Estimates, from a fitted model

# ML-estimated band gap [eV]; ML-estimated enthalpy of formation [eV/atom]; ML-estimated highest phonon frequency [cm⁻¹]
Na2SrGeSe4: 2.72, -1.25, 290
BaNbO2P: 1.02, -2.48, 610
Cs3Sm2AsSe11 [#9]: 1.60, -1.12, 300
PdSe0.2S0.8 [#135]: 0.80, -0.37, 390
Al0.16Ga3.84PbS7: 3.02, -0.88, 450
Na2MgGe3Se8 [#19]: 2.28, -0.73, 350
Cs2AgBiBr3.55I2.45: 2.14, -1.15, 170
RbSr2Ta3O10: 3.76, -3.16, 890